Machine-learning estimates for materials that may not exist (not calculations):

Task: estimate the ML-r2SCAN+U result for PbScO4B (#62).
Answer: incompressibility 80 GPa

Q: What does ML-r2SCAN with HSE06 band edges give for the c-BN (001)–Ti4P3 interface (remark: this method failed a lab check)?
A: The Schottky barrier Φn is 3.40 eV.

Task: estimate the ML-HSE06 hybrid DFT result for OsY2I2 (#167).
Answer: estimated band gap 0.86 eV

Q: What does ML-HSE06 hybrid DFT give for InY2SbO7 (#74)?
A: The estimated band gap is 4.00 eV.

Q: What does ML-r2SCAN+rVV10 give for the (100) facet of PdTe2 (palladium ditelluride) (#36)?
A: The workfunction is 4.90 eV.

Task: estimate the ML-r2SCAN+U result for Sr2V2O7 (distrontium divanadate) (#43).
Answer: ΔHf -2.92 eV/atom

Q: What does ML-r2SCAN, quasi-harmonic to first order give for Hf3BC2 (#71)?
A: The direction-averaged linear expansion coefficient αL(300 K) computed with the r2SCAN functional is 5.5 ×10⁻⁶ K⁻¹.

Task: estimate the ML-r2SCAN+rVV10 result for monolayer MoSi2N4 supported on Ti2CCl2.
Answer: unrelaxed separation energy per unit area 0.29 J m⁻²